Estimates for ideal, clean interfaces

Task: estimate the estimated r²SCAN+rVV10 result for Fe4N(110) on VTc(111).
Answer: work of separation 5.24 J/m2

Task: estimate the estimated r²SCAN+rVV10 result for ThGe(100) on MoSi2(001).
Answer: work of separation 2.21 J/m2

Task: estimate the estimated r²SCAN+rVV10 result for SrCO3(101) on PrAlO3(01-12).
Answer: work of separation 1.29 J/m2

Q: What does estimated r²SCAN+rVV10 give for B6As(10-11) on Si(111)?
A: The work of separation is 2.48 J/m2.

Q: What does estimated r²SCAN+rVV10 give for P63/mmc WSe2(0001) on R-3 BaSnF6(11-20)?
A: The work of separation is 0.26 J/m2.

Task: estimate the estimated r²SCAN+rVV10 result for Pt(111) on BaSO4(100) (baryte structure) (remark: this method failed a lab check: a work of adhesion's change between two substrates).
Answer: work of separation 0.52 J/m2

Q: What does estimated r²SCAN+rVV10 give for Zr(0001) on SrTiO3(110) (remark: this method failed a lab check: work of separation)?
A: The work of separation is 2.62 J/m2.

Task: estimate the estimated r²SCAN+rVV10 result for CuAl(001) on RuSe2(100) (remark: this method failed a lab check: work of separation).
Answer: work of separation 1.61 J/m2